Predictions of a model fitted to DFT for known or invented materials

ML-r2SCAN+rVV10 run on indium tin gallium silicon oxide glass (Sn/(In+Sn+Ga+Si) = 0.28, Ga/(In+Sn+Ga+Si) = 0.06, Si/(In+Sn+Ga+Si) = 0.05) (remark: a learned potential made the glass) finished: density = 6.51 g/cm³
ML-DFT-r2SCAN run on Fe–Co–Ta glass (74 at.% Fe, 14 at.% Co and 12 at.% Ta) (remark: a learned potential made the glass) finished: density = 9.45 g/cm³
ML-r2SCAN+rVV10 run on amorphous Zn44Sn39W17 oxide (remark: a learned potential made the glass) finished: density = 6.40 g/cm³
ML-r2SCAN+rVV10 run on zinc tin hafnium oxide glass (Sn/(Zn+Sn+Hf) = 0.22, Hf/(Zn+Sn+Hf) = 0.06) (remark: a learned potential made the glass) finished: density = 6.27 g/cm³
ML-r2SCAN+rVV10 run on HfAlLaON glass (29.5 at.% Hf, 4.6 at.% Al, 4.2 at.% La, 40.7 at.% O and 21 at.% N) (remark: a learned potential made the glass) finished: density = 8.82 g/cm³
ML-r2SCAN+rVV10 run on tellurium zinc zirconium hafnium oxide glass (Zn/(Te+Zn+Zr+Hf) = 0.22, Zr/(Te+Zn+Zr+Hf) = 0.21, Hf/(Te+Zn+Zr+Hf) = 0.07) (remark: a learned potential made the glass) finished: density = 5.68 g/cm³
ML-DFT-r2SCAN run on amorphous Fe85Sc9W6 (remark: a learned potential made the glass) finished: density = 7.90 g/cm³
ML-r2SCAN+rVV10 run on amorphous B56Co44 oxynitride with 30% N (remark: a learned potential made the glass) finished: density = 3.41 g/cm³
ML-r2SCAN+rVV10 run on amorphous Y40B40Si20 oxynitride with 25% N (remark: a learned potential made the glass) finished: density = 3.75 g/cm³
ML-DFT-r2SCAN run on Ni–Ta–B glass (73 at.% Ni, 15 at.% Ta and 12 at.% B) (remark: a learned potential made the glass) finished: density = 10.75 g/cm³
ML-r2SCAN+rVV10 run on boron tantalum zirconium oxide glass (Ta/(B+Ta+Zr) = 0.22, Zr/(B+Ta+Zr) = 0.12) (remark: a learned potential made the glass) finished: density = 4.03 g/cm³
ML-r2SCAN+rVV10 run on In–Ge–Si–As glass (25 at.% In, 16 at.% Ge, 38 at.% Si and 21 at.% As) (remark: a learned potential made the glass) finished: density = 5.05 g/cm³